Values estimated by a neural network for known or invented materials

When FeCo2Ga on diamond(001) is calculated with ML-r²SCAN, the interface energy is 4.62 J/m².
We ran ML-r²SCAN on CuPtTiMg (space group F-43m, #216) and found that its bulk modulus is 143 GPa.
When Rb2HgSnTe4 (space group I-42m) is calculated with ML-HSEsol, the electronic permittivity is 7.00.
We ran ML-r²SCAN on the (001) surface of Gd2HfS5 (space group Pnma) and found that its surface energy is 0.61 J/m².
When HfLa2TbBa (space group P4/mmm, #123) is calculated with ML-r²SCAN, the shear modulus is 16.6 GPa.
We ran ML-r2SCAN+rVV10 on monolayer MoSi2N4 on Ir(111) and found that its unrelaxed work of separation is 0.50 J/m².
We ran ML-r2SCAN with HSE06 band edges on a S-on-B antisite in AgBS2 (space group I-42d, #122) (remark: further charges may be stable) and found that its transition level above valence band (0/-1) is 1.16 eV.
We ran ML-r2SCAN+rVV10 on a film of Ta2B (001) on BAs (100) (remark: this method failed a lab check) and found that its work of separation is 3.82 J/m².